Output of a DFT surrogate for real and hypothetical materials (not simulated directly):

Calculations on a-Si89H11 (at.%, density 2.313 g/cm³) with ML-r²SCAN+rVV10 (remark: a learned potential made the glass) yield a formation energy E_f of 0.26 eV atom⁻¹.

Calculations on amorphous Ga9Se62S29 with ML-r²SCAN+rVV10 (remark: a learned potential made the glass) yield a formation energy E_f of -0.04 eV atom⁻¹.

Calculations on a-(SrO)0.649(Al2O3)0.264(La2O3)0.088 with ML-r²SCAN+rVV10 (remark: a learned potential made the glass) yield a formation energy E_f of -3.29 eV atom⁻¹.

Calculations on a-As7Sb3S90 with ML-r²SCAN+rVV10 (remark: a learned potential made the glass) yield a formation energy E_f of 0.04 eV atom⁻¹.

With ML-r²SCAN+rVV10, we obtain for a-(TiO2)0.47(ZrO2)0.437(Nb2O5)0.093 (remark: a learned potential made the glass) a formation energy E_f of -3.37 eV atom⁻¹.

Calculations on a-Ga28Si10Se37S25 with ML-r²SCAN+rVV10 (remark: a learned potential made the glass) yield a formation energy E_f of -0.56 eV atom⁻¹.

With ML-r²SCAN+rVV10, we obtain for amorphous Ni61Ti22B17 oxide (remark: a learned potential made the glass) a formation energy E_f of -2.21 eV atom⁻¹.

Calculations on Ti68La26W6 metallic glass with ML-r2SCAN (remark: a learned potential made the glass) yield a formation energy E_f of 0.23 eV atom⁻¹.

With ML-r²SCAN+rVV10, we obtain for a-Ti37S63 (remark: a learned potential made the glass) a formation energy E_f of -1.35 eV atom⁻¹.

Calculations on amorphous Sn53In24Al16Ga7 oxide with ML-r²SCAN+rVV10 (remark: a learned potential made the glass) yield a formation energy E_f of -1.98 eV atom⁻¹.

With ML-r2SCAN, we obtain for Co84B8P8 metallic glass (remark: a learned potential made the glass) a formation energy E_f of 0.01 eV atom⁻¹.

With ML-r²SCAN+rVV10, we obtain for amorphous In22Ge19Se59 (remark: a learned potential made the glass) a formation energy E_f of -0.39 eV atom⁻¹.

With ML-r²SCAN+rVV10, we obtain for a-Si0.69Ca0.21Y0.1O0.816N0.616 (remark: a learned potential made the glass) a formation energy E_f of -2.31 eV atom⁻¹.

With ML-r2SCAN, we obtain for Co75Ta18B7 metallic glass (remark: a learned potential made the glass) a formation energy E_f of 0.04 eV atom⁻¹.

With ML-r²SCAN+rVV10, we obtain for SiO₂–Y₂O₃–TiO₂ glass (93.3 mol% SiO₂, 2.6 mol% Y₂O₃, 4.1 mol% TiO₂) (remark: a learned potential made the glass) a formation energy E_f of -3.03 eV atom⁻¹.

Calculations on a-Ta21Sn12Sb12Se55 with ML-r²SCAN+rVV10 (remark: a learned potential made the glass) yield a formation energy E_f of -0.56 eV atom⁻¹.

Calculations on amorphous Zr73Ta17Ge10 with ML-r2SCAN (remark: a learned potential made the glass) yield a formation energy E_f of -0.04 eV atom⁻¹.

Calculations on a-Ge27Sb30Te43 with ML-r²SCAN+rVV10 (remark: a learned potential made the glass) yield a formation energy E_f of 0.07 eV atom⁻¹.

Calculations on a-(WO3)0.895(La2O3)0.105 with ML-r²SCAN+rVV10 (remark: a learned potential made the glass) yield a formation energy E_f of -2.51 eV atom⁻¹.

With ML-r²SCAN+rVV10, we obtain for a-(SnO2)0.59(ZrO2)0.35(TiO2)0.06 (remark: a learned potential made the glass) a formation energy E_f of -2.50 eV atom⁻¹.

With ML-r²SCAN+rVV10, we obtain for a-(TeO2)0.749(Nb2O5)0.17(GeO2)0.082 (remark: a learned potential made the glass) a formation energy E_f of -1.69 eV atom⁻¹.

With ML-r2SCAN, we obtain for amorphous Ir60B14Co16W10 (remark: a learned potential made the glass) a formation energy E_f of -0.01 eV atom⁻¹.

Calculations on Ti59Al28P13 metallic glass with ML-r2SCAN (remark: a learned potential made the glass) yield a formation energy E_f of -0.46 eV atom⁻¹.

With ML-r²SCAN+rVV10, we obtain for a-(Al2O3)0.331(Ta2O5)0.322(PbO)0.347 (remark: a learned potential made the glass) a formation energy E_f of -2.85 eV atom⁻¹.

Calculations on amorphous Sb26Ge33Se41 with ML-r²SCAN+rVV10 (remark: a learned potential made the glass) yield a formation energy E_f of -0.06 eV atom⁻¹.

With ML-r²SCAN+rVV10, we obtain for a-(Bi2O3)0.98(La2O3)0.02 (remark: a learned potential made the glass) a formation energy E_f of -1.31 eV atom⁻¹.

With ML-r²SCAN+rVV10, we obtain for a-Ga6Sb14Te75Se5 (remark: a learned potential made the glass) a formation energy E_f of 0.00 eV atom⁻¹.

Calculations on amorphous As14In11Se75 with ML-r²SCAN+rVV10 (remark: a learned potential made the glass) yield a formation energy E_f of -0.12 eV atom⁻¹.

With ML-r²SCAN+rVV10, we obtain for a-(SiO2)0.701(Nb2O5)0.299 (remark: a learned potential made the glass) a formation energy E_f of -2.89 eV atom⁻¹.

Calculations on a-(Ga2O3)0.596(La2O3)0.128(B2O3)0.11(TiO2)0.165 with ML-r²SCAN+rVV10 (remark: a learned potential made the glass) yield a formation energy E_f of -2.45 eV atom⁻¹.

With ML-r²SCAN+rVV10, we obtain for a-Ge19Si29Se52 (remark: a learned potential made the glass) a formation energy E_f of -0.22 eV atom⁻¹.

Calculations on a-(SiO2)0.658(Ga2O3)0.195(Ta2O5)0.148 with ML-r²SCAN+rVV10 (remark: a learned potential made the glass) yield a formation energy E_f of -2.69 eV atom⁻¹.